Task: estimate the ML-r2SCAN+rVV10 with HSE06 band edges result for Ni (111)/rhombohedral perovskite-type LaAlO3 (10−14).
Answer: Schottky barrier to the conduction band 1.67 eV

Q: What does ML-r2SCAN+rVV10 give for Ca2Cd2As3 (C2/m) (remark: without LO-TO splitting)?
A: The maximum zone-center phonon frequency (no LO-TO splitting) is 248 cm^-1.